Estimates for ideal, clean interfaces

* Fd-3m SrPd2(100) on P-31m SrSb2O6(10-12): ML-predicted r2SCAN+rVV10 (remark: this method failed a lab check: work of separation) separation work 2.56 J m⁻²
* fluorite-type DyH2 (111) deposited on cubic ScS (100): ML-predicted r2SCAN+rVV10 separation work 0.96 J m⁻²